strontium manganese tin oxide Sr2MnSnO6 [P-1, no. 2] by ML-r2SCAN+U => hole effective mass 2.18 m_0
sodium thallium indium chloride Na3TlIn3Cl13 [P-1, no. 2] by ML-r2SCAN+rVV10 => hole effective mass 6.4 m_0
strontium manganese oxide SrMnO2 [P4/m, no. 83] by ML-r2SCAN+U => hole effective mass 6.9 m_0
Zn2GeF8 [C2/m, no. 12] by ML-DFT (r2SCAN) => hole effective mass 3.3 m_0
cesium bismuth fluoride Cs3BiF7 [Cm, no. 8] by ML-DFT (r2SCAN) => hole effective mass 6.9 m_0
potassium gallium lead oxide K2Ga4PbO9 [P21/c, no. 14] by ML-r2SCAN+rVV10 => hole effective mass 8.8 m_0
AsTeO4Br [I4/mmm, no. 139] by ML-DFT (r2SCAN) => hole effective mass 1.34 m_0
Sb18H16S2 [P21/c, no. 14] by ML-r2SCAN+rVV10 => hole effective mass 0.91 m_0
Li4P2Se6 [P-3m1, no. 164] by ML-DFT (r2SCAN) => hole effective mass 0.95 m_0
C18H18O4S2 [C2, no. 5] by ML-r2SCAN+rVV10 => hole effective mass 6.7 m_0
Sc2AlZn3Ag3Hg3Se12 [R3m] by ML-HSE06 with spin-orbit coupling where it matters, averaged at 300 K, over all directions => avg. mh* at the HSE06 level 0.71 m_0
Ta2Hg2O7 pyrochlore by ML-DFT (r2SCAN) => hole effective mass 2.32 m_0
Ta4Sr6Se9S9 [P21/c, no. 14] by ML-r2SCAN+rVV10 => hole effective mass 2.09 m_0
sodium scandium gallium chloride Na2ScGaCl6 [R3, no. 146] by ML-r2SCAN+rVV10 => hole effective mass 2.37 m_0
Rb2SiS3 [C2/m] by ML-r2SCAN+rVV10 => hole effective mass 3.23 m_0
calcium rhenium oxide CaReO3 [C2/c, no. 15] by ML-DFT (r2SCAN) => hole effective mass 2.62 m_0
H25C28NO7F4 [P-1, no. 2] by ML-r2SCAN+rVV10 => hole effective mass 17.0 m_0
CsNbAs2O8 [C2/m, no. 12] by ML-DFT (r2SCAN) => hole effective mass 5.3 m_0
ThFe4Bi4Te11S [P-3m1] by ML-r2SCAN+rVV10 => hole effective mass 2.54 m_0
silver titanium fluoride Ag2TiF8 [P-3m1, no. 164] by ML-DFT (r2SCAN) => hole effective mass 1.29 m_0
Ti4Hf2GaBiO16 [P2/c, no. 13] by ML-r2SCAN+rVV10 => hole effective mass 3.7 m_0
magnesium platinum chloride MgPtCl6 [R-3, no. 148] by ML-DFT (r2SCAN) => hole effective mass 2.91 m_0
tristrontium tungstate [P2/m, no. 10] by ML-DFT (r2SCAN) => hole effective mass 5.1 m_0
C7F6N2 [P21, no. 4] by ML-r2SCAN+rVV10 => hole effective mass 7.5 m_0
samarium vanadium tin sulfide Sm3VSnS7 [P63, no. 173] by ML-DFT (r2SCAN) => hole effective mass 1.90 m_0
C6H8KNO4 [C2/c, no. 15] by ML-r2SCAN+rVV10 => hole effective mass 10.4 m_0
potassium nickel neptunium oxide K3NiNp2O9 [P3m1, no. 156] by ML-r2SCAN+U => hole effective mass 10.0 m_0
C16H10Se2 [P-1, no. 2] by ML-r2SCAN+rVV10 => hole effective mass 3.9 m_0
thallium magnesium neptunium selenide Tl2MgNpSe4 [P2/m, no. 10] by ML-r2SCAN+rVV10 => hole effective mass 0.57 m_0
MgRa3Si2O8 [P-3, no. 147] by ML-DFT (r2SCAN) => hole effective mass 4.9 m_0
silver niobium oxide Ag7NbO6 [Pc, no. 7] by ML-DFT (r2SCAN) => hole effective mass 3.2 m_0
Tl3Li3PoGe3Cl3F7 [P21/m, no. 11] by ML-r2SCAN+rVV10 => hole effective mass 0.65 m_0